# Values estimated by a neural network for possibly hypothetical materials (not calculations)

According to ML-r2SCAN, NbSr2N3 (space group No. 15) (at 300 kelvin) has an isotope-pure lattice thermal conductivity (LTC) of 2.3 W/mK.
According to ML-r2SCAN, the (0001) surface of Rb2HfTe3O12 (space group R-3m) has an IP of 4.8 eV.
At the ML-r2SCAN+U level, MoY2O6 (space group No. 29) shows a predicted band-gap energy of 2.8 eV.
At the ML-r2SCAN level, Y2Pt2Ga3 (space group C2/m) shows a bulk modulus B of 114 GPa.
According to ML-r2SCAN, CaLaTaGePd2 (space group No. 62) has a bulk modulus B of 85 GPa.
At the ML-HSE06 level, a native Zn interstitial (Zn_i) in Zn2SiS2 (space group No. 44) (remark: further charges may be stable) shows a (+/0) defect level above the top of the valence band of 1.4 eV.
According to an ML model of the study of adsorption in HSE06 (starting from r2SCAN+rVV10's structures), the (101) face of RbSb (space group No. 19) has a ΔE_ads(CO) at the HSE06 level of -0.2 eV.
According to ML-r2SCAN, ordered spinel Al5LiO8 has an isotope-pure κph at T = 300 K, averaged over directions (BTE, r2SCAN) of 23 W/mK.